Output of a DFT surrogate for real and hypothetical materials (not calculations):

When ZnLu$_2$SnO$_6$ (R3) is calculated with ML-r²SCAN, the optical dielectric constant calculated with r2SCAN is 4.1.
We ran ML-r²SCAN on ordered Sr$_{0.5}$Ca$_{0.5}$H$_2$ (P4/nmm) and found that its electronic dielectric constant is 3.9.
When Mg2NiTa2O8 (C2/m) is calculated with ML-HSE, the electronic dielectric constant is 3.8.
When Al$_5$P$_3$Se$_2$S (Pmm2) is calculated with ML-r²SCAN, the electronic dielectric constant is 6.1.
When K$_2$Ca$_2$RuH$_8$ (Pbam) is calculated with ML-HSE, the electronic dielectric constant is 3.4.
We ran ML-HSE on TlNiMo$_2$O$_8$ (P$\bar{3}$m1) and found that its electronic dielectric constant is 4.1.
When Zn2GeSiP4 (I-4) is calculated with ML-r²SCAN, the electronic dielectric constant is 10.
We ran ML-r²SCAN on BeZn$_4$Te$_5$ (I$\bar{4}$) and found that its electronic dielectric constant is 7.6.
When KV(PO$_4$)F (P$\bar{1}$) is calculated with ML-HSE06, on the structure from r²SCAN+rVV10, the ε$_∞$ (HSE06) is 2.8.
When YMg$_2$InS$_5$ (R3) is calculated with ML-r²SCAN, the electronic dielectric constant is 5.6.
We ran ML-HSE on Cs$_2$RbGaO$_3$ (P2$_1$/c) and found that its electronic dielectric constant is 3.0.
We ran ML-HSE on triclinic cerium pentaphosphate and found that its electronic dielectric constant is 2.5.
When Y$_{36}$CrMo$_5$O$_{72}$ (P$\bar{1}$) is calculated with ML-HSE, the electronic dielectric constant is 4.3.
We ran ML-r²SCAN on Sr$_{15}$Lu$_7$HfNb$_7$O$_{45}$ (Fm$\bar{3}$m) and found that its optical dielectric constant calculated with r2SCAN is 4.2.
When Mn2H2SeSO10 (C222) is calculated with ML-r²SCAN and HSE06, the electronic dielectric constant is 3.2.
We ran ML-r²SCAN on Sr$_4$SnSe$_2$S$_3$ (R$\bar{3}$m) and found that its optical dielectric constant calculated with r2SCAN is 5.7.
We ran ML-r²SCAN on ThPF (R-3m) and found that its optical dielectric constant calculated with r2SCAN is 9.
When Bi$_2$MgPdO$_6$ (P2$_1$/c) is calculated with ML-HSE, the electronic dielectric constant is 6.7.
We ran ML-HSE06, on the structure from r²SCAN+U on NiFe$_2$As$_2$O$_8$(OH)$_2$ (P2$_1$/c) and found that its ε$_∞$ (HSE06) is 3.7.
We ran ML-r²SCAN on K$_3$TeS$_2$ (R$\bar{3}$c) and found that its optical dielectric constant calculated with r2SCAN is 3.5.
When LaInTeO$_6$ (P$\bar{3}$1c) is calculated with ML-r²SCAN, the electronic dielectric constant is 3.7.
When ZrSe$_2$Cl$_2$ (C2/m) is calculated with ML-HSE, the electronic dielectric constant is 5.1.
We ran ML-r²SCAN on SnV6O8F6 (C2/m) and found that its electronic dielectric constant is 5.6.
We ran ML-HSE on Y2CrO4 (P21/c) and found that its electronic dielectric constant is 4.2.
When Ra$_6$YSi$_2$HO$_{12}$ (I4/mcm) is calculated with ML-r²SCAN, the electronic dielectric constant is 3.6.
When Sr$_2$ScSbO$_6$ (Pna2$_1$) is calculated with ML-r²SCAN, the electronic dielectric constant is 3.8.
When magnesium metasilicate (MgSiO$_3$) (R$\bar{3}$) is calculated with ML-HSE06, on the structure from r²SCAN+U, the electronic dielectric constant is 3.0.
We ran ML-r²SCAN on Mg$_2$CdS$_3$ (Cc) and found that its optical dielectric constant calculated with r2SCAN is 4.3.
We ran ML-r²SCAN on YScO$_2$(O$_2$) (P2$_1$/m) and found that its electronic dielectric constant is 4.1.
When GdBiO$_3$ (Pnma) is calculated with ML-HSE, the electronic dielectric constant is 5.0.
We ran ML-r²SCAN on Zn$_2$Zr$_3$Ta$_2$O$_{13}$ (P$\bar{1}$) and found that its optical dielectric constant calculated with r2SCAN is 4.8.
We ran ML-HSE on NaAuI$_4$ (P2$_1$/c) and found that its electronic dielectric constant is 6.3.